These calculated values have been blurred a little, so none is exact

[approximate HSE06] orthorhombic Si2N2O, B_Si-H_i pair (remark: B_Si–H_i(-2) is lower with its parts further apart): transition level for 0/-2 relative to the VBM = 5.12 eV
[approximate HSE06] HfZrO4 (Pc), Mg substituting for Hf next to substitutional Al on the Hf site, an ordered alloy (remark: the host may rearrange around Al_Hf–Mg_Hf(0); the host may rearrange around Al_Hf–Mg_Hf(-1)): ε(0/-1) − E_V = 0.29 eV
[approximate HSE06] crystalline InGaZnO4, with Ga and Zn ordered in rows, Li-on-Zn substitution as a nearest neighbour of the N-on-O substitution (remark: the host may rearrange around Li_Zn–N_O(+6); Li_Zn–N_O(+6) may not be converged; Li_Zn–N_O(+4) has rearranged away from the named sites; Li_Zn–N_O(+4) may not be converged): transition level above valence band (+6/+4) = 0.6 eV
[approximate HSE06] beta-Ga2O3, F_O-Li_Ga complex: +2/+1 charge-state transition energy above the VBM = 0.82 eV
[approximate HSE06] α-quartz SiO2 (P3221), complex of S at a site normally held by O and Mg at a site normally held by Si at nearest-neighbour separation (remark: Mg_Si–S_O(+3) has rearranged away from the named sites; Mg_Si–S_O(+3) may not be converged; the host may rearrange around Mg_Si–S_O(+3)): ε(+3/+2) referenced to the valence band edge = 1.37 eV
[approximate HSE06] monoclinic HfO2 (P21/c), C_O-Ti_Hf pair: transition level above valence band (+4/+2) = 2.66 eV
[approximate HSE06] alpha-quartz GeO2, H at an interstitial site with N substituting for O as its nearest neighbour: +2/+1 thermodynamic level (from VBM) = -0.34 eV
[approximate HSE06] wurtzite GaN, complex of interstitial Be and Li occupying one Ga site at nearest-neighbour separation (remark: Li_Ga–Be_i(0) can rearrange into a lower defect; Li_Ga–Be_i(0) is lower with its parts further apart; Li_Ga–Be_i can rearrange into a lower defect): (+1/0) level measured from the valence band maximum = 0.26 eV
[approximate HSE06] diamond cubic Si (Fd-3m), one Bi atom in place of a host Si atom and one Si atom in an interstitial position side by side: ε(0/-1) referenced to the valence band edge = 0.87 eV
[approximate HSE06] wurtzite AlN, Li on Al's site next to Zn on Al's site: location of ε(0/-1) above the valence band edge = 0.91 eV
[approximate HSE06] wurtzite BeO (P63mc), nearest-neighbour configuration of an empty Be lattice site and one B atom in place of a host Be atom (remark: some electrons of B_Be–v_Be(-5) may be the host's own; B_Be–v_Be(-5) may not be converged): transition level for -3/-5 relative to the VBM = 8.98 eV
[approximate HSE06] bixbyite Sc2O3, substitutional N on the O site with F on the O sublattice as its nearest neighbour: +1/0 level, VBM-referenced = 2.1 eV